{"formula": "a-Tb0.9Tm0.1O1.5/gallium arsenide stack", "xc": "ML-r2SCAN with hybrid band edges", "remark": "a learned potential made the glass; this method failed a lab check; 4f levels left out", "electron barrier [eV]": 1.67}